{"compound": "Ba2NbP3", "space_group": "C2/c, No. 15", "method": "ML-DFT (r2SCAN)", "mean lattice thermal conductivity with one isotope of each element at 300 K by the Boltzmann equation in r2SCAN [W/(m K)]": 1.74}
{"compound": "Ba11Co4P3N3O18", "space_group": "Pban", "system": "at 300 K", "method": "ML-DFT (r2SCAN)", "isotopically pure lattice thermal conductivity [W/(m K)]": 1.24}
{"compound": "LaBi3Te6", "space_group": "Cmc21, No. 36", "system": "temperature: 300", "method": "ML-r2SCAN+rVV10", "mean lattice thermal conductivity with one isotope of each element at 300 K by the Boltzmann equation in r2SCAN [W/(m K)]": 0.59}
{"compound": "Tb7SbBr12", "space_group": "R-3, No. 148", "method": "ML-DFT (r2SCAN)", "mean lattice thermal conductivity with one isotope of each element at 300 K by the Boltzmann equation in r2SCAN [W/(m K)]": 0.73}